Q: What does ML-DFT (r2SCAN) give for Pd3Al on amorphous HfSiO4 with 2 O/nm² between them (remark: a learned potential made the glass)?
A: The work of separation with slabs frozen at the interface geometry is 1.47 J/m^2.

Task: estimate the ML-DFT (r2SCAN) result for La2Rh2Ga (space group Cmce).
Answer: bulk resistivity at room temperature 169 μΩ cm

Task: estimate the ML-hybrid DFT (HSE06) result for Cs$_3$Rb$_2$Bi$_5$S$_4$O$_6$ (space group No. 2).
Answer: ε$_∞$ 4.09

Task: estimate the ML-r2SCAN+rVV10 result for Ca$_4$AgTe$_{14}$Cl$_{14}$ (space group No. 2).
Answer: electron effective mass m* 5.6 m_e

Q: What does ML-r2SCANh give for Rb$_6$Si$_{10}$O$_{23}$ (space group No. 38) (remark: without LO-TO splitting)?
A: The ω$_{max}$(Γ) is 1218 cm⁻¹.

Q: What does ML-r2SCAN on a learned potential's paths give for Al migration by the interstitial mechanism in AgCdBeAlS4 (space group I-4) (charge: 1, path: the easiest)?
A: The barrier height for migration is 1.26 eV.

Q: What does ML-DFT (r2SCAN) give for MgCo3Si2 (space group Imm2)?
A: The bulk modulus B$_0$ is 174 GPa.

Q: What does ML-DFT (r2SCAN) give for Rh in an hcp Co matrix (T = 500 K)?
A: The ΔG$_{seg}$ (bulk → GB) is -0.19 eV.

Task: estimate the ML-DFT (r2SCAN) result for the (1 1 0) surface plane of BeV$_2$O$_6$ (space group No. 5).
Answer: valence band maximum below the vacuum level 8.97 eV

Q: What does ML-HSE06 with spin–orbit coupling give for the Hg$_{0.0625}$Cd$_{0.9375}$S$_{0.75}$Te$_{0.25}$/MgSe$_{0.8125}$S$_{0.1875}$ interface grown on CdS$_{0.6875}$Se$_{0.3125}$(001) (remark: this method failed a lab check)?
A: The hole barrier from Hg$_{0.0625}$Cd$_{0.9375}$S$_{0.75}$Te$_{0.25}$ into MgS$_{0.1875}$Se$_{0.8125}$ is 1.02 eV.

Q: What does ML-DFT (r2SCAN) give for the (0 1 1) surface plane of Tm$_2$Ir$_2$Ca (space group No. 71)?
A: The workfunction is 3.06 eV.

Task: estimate the ML-DFT (r2SCAN) result for ZrTa$_2$Mn$_3$Ga$_3$Fe$_3$ (space group No. 149).
Answer: bulk modulus B$_0$ 127 GPa

Q: What does ML-r2SCAN+rVV10 with HSE06 band edges give for Br on Se's site in WMoSe4 (space group Cmm2) (remark: further charges may be stable)?
A: The (1-/0) charge transition level above the VBM is 1.44 eV.

Task: estimate the ML-DFT (r2SCAN) result for the Al$_2$O$_3$–CuSc interface (remark: a learned potential made the glass).
Answer: work of separation with slabs frozen at the interface geometry 3.64 J/m^2

Task: estimate the ML-DFT (r2SCAN) result for the (1 1 0) surface plane of Sr$_3$O(CO$_4$) (space group No. 140).
Answer: surface energy γ 0.89 J/m^2

Task: estimate the ML-DFT (r2SCAN) result for the (21$\bar{3}$0) surface plane of CsSnP (space group No. 186).
Answer: valence band maximum below the vacuum level 2.46 eV

Q: What does ML-DFT (r2SCAN) give for the (110) surface of Ta3Nb2Ru (space group Imma)?
A: The surface energy γ is 2.80 J/m^2.

Q: What does ML-r2SCAN+rVV10 give for the (1 1 $\bar{1}$) surface plane of Ac$_4$N$_2$Se$_2$S (space group No. 12) (from the bulk band edges)?
A: The valence band maximum below the vacuum level is 4.22 eV.

Task: estimate the ML-r2SCAN+rVV10 result for AgAu$_3$Bi$_2$ (space group No. 166).
Answer: bulk modulus B$_0$ 103 GPa

Q: What does ML-r2SCAN+rVV10 give for the (1 0 $\bar{1}$) surface plane of KTlIn$_2$I$_4$ (space group No. 10)?
A: The valence band maximum below the vacuum level is 5.00 eV.

Q: What does ML-PBEsol with spin–orbit coupling give for Sc$_2$Al (space group No. 140)?
A: The bulk resistivity at room temperature is 63 μΩ cm.

Q: What does ML-DFT (r2SCAN) give for SnO$_2$-Ga$_2$O$_3$-ZnO glass (25.9 mol% ZnO and 17.6 mol% Ga$_2$O$_3$, balance SnO$_2$) (remark: a learned potential made the glass)?
A: The ε$_s$ is 13.8.

Task: estimate the ML-DFT (r2SCAN) result for Rh$_2$Ge (space group No. 225).
Answer: direction-averaged coefficient of linear thermal expansion (CLTE) at 300 K 8.8 10⁻⁶/K

Task: estimate the ML-DFT (r2SCAN) result for Sr$_9$Ga$_7$N$_{13}$ (space group No. 12) (remark: without LO-TO splitting).
Answer: ω$_{max}$(Γ) 698 cm⁻¹

Task: estimate the ML-r2SCAN+rVV10 result for Ta$_{0.6}$Si$_{0.31}$Ge$_{0.09}$O$_{0.92}$N$_{0.92}$ glass (remark: a learned potential made the glass).
Answer: elastic modulus (E) 134 GPa

Task: estimate the ML-r2SCAN with HSE06 band edges result for a Zn$_{i}$ center in zinc selenide (ZnSe) (space group No. 186) (in the growth that favours it most) (remark: further charges may be stable).
Answer: defect formation enthalpy with the Fermi energy at midgap 1.82 eV

Task: estimate the ML-DFT (r2SCAN) result for the ZrO$_2$–crystalline NbTa interface, with 7 interfacial O atoms per nm² (remark: a learned potential made the glass).
Answer: work of separation with slabs frozen at the interface geometry 2.77 J/m^2

Task: estimate the ML-r2SCAN+rVV10 result for TlAgOsCl$_6$ (space group No. 5).
Answer: hole mass 3.6 m_e

Task: estimate the ML-hybrid DFT (HSE06) result for the (1 2 $\bar{2}$) surface plane of Ca$_3$MgHf$_3$ZrO$_{12}$ (space group No. 1) (from the bulk band edges).
Answer: valence band maximum below the vacuum level 7.17 eV

Task: estimate the ML-r2SCAN+rVV10 with HSE06 band edges result for a Mg(10$\bar{1}$0) contact on Zr$_3$GeO$_8$(001) (remark: this method failed a lab check).
Answer: Schottky barrier to the conduction band 0.92 eV

Task: estimate the ML-r2SCAN with HSE06 band edges result for ErGa3 on α-Ga2O3(0001) (remark: this method failed a lab check; 4f levels left out).
Answer: Schottky barrier to the conduction band 0.16 eV

Task: estimate the ML-DD-RSH-CAM result for Si on Al's site in Sr3Al2P4 (space group C2/c) (remark: further charges may be stable).
Answer: (1-/0) charge transition level above the VBM 2.02 eV